Approximate values from a learned model for real and hypothetical materials (not simulated directly):

Calculations on Ti5Si3 on H-terminated diamond(111) with ML-DFT-r2SCAN yield an interface energy of 1.11 J/m².
Calculations on IrO2(110) [P42/mnm]/SrHfO3(010) [Pnma] with ML-r2SCAN+rVV10 with HSE06 band edges (remark: this method failed a lab check) yield an electron barrier of 3.51 eV.
With ML-DFT-PBEsol, we obtain for Hf21Al3OsSe2 (P-62m) a bulk modulus of 123 GPa.
Calculations on CoZn/Al2O3 with ML-DFT-r2SCAN (remark: a learned potential made the glass; this method failed a lab check) yield an effective work function of 3.80 eV.
Calculations on the N vacancy in Ca4ZrN4 (P-1) with ML-r2SCAN with HSE06 band edges (remark: further charges may be stable) yield a transition level above valence band (+1/0) of 2.18 eV.
With ML-DFT-r2SCAN, we obtain for amorphous Si95Al5 oxynitride with 36% N (remark: a learned potential made the glass) a formation energy of -2.14 eV/atom.
With ML-r2SCAN+rVV10, we obtain for amorphous Sb49Te31S20 (remark: a learned potential made the glass) a Young's modulus of 22.0 GPa.
Calculations on the (230) surface of IrSiIn (Pmn21) with ML-DFT-r2SCAN yield a work function of 4.50 eV.
With ML-DFT-HSE06, we obtain for the ZnTe (110) surface (from the bulk band edges) an ionization potential of 5.63 eV.
With ML-r2SCAN+rVV10, we obtain for Cs2ZrO3 (Cmcm) a hole mass of 3.3 m_e.
With ML-DFT-r2SCAN, we obtain for Ra2TiSn2Rh (P-1) (remark: without LO-TO splitting) a highest zone-center phonon frequency of 258 cm⁻¹.
With ML-RPBE, we obtain for the V2ScSi6 (001) surface (Fddd) an adsorption energy of H by RPBE of -0.15 eV.
Calculations on Ni2S3O6F8 (R-3) with ML-r2SCAN+U yield a mean electron effective mass of 36 electron masses.
With ML-DFT-r2SCAN, we obtain for ZrTi2Pt4Sb4 (I-42m) a shear modulus of 51 GPa.
With ML-r2SCAN with HSE06's shift, we obtain for a-Ba0.39Al0.33Ga0.28O1.305 (remark: a learned potential made the glass; this method failed a lab check) an estimated Tauc gap of 4.51 eV.
With ML-DFT-HSE06, we obtain for the SnSiSe3 (101) surface (P-1) (from the bulk band edges) an ionization potential of 5.42 eV.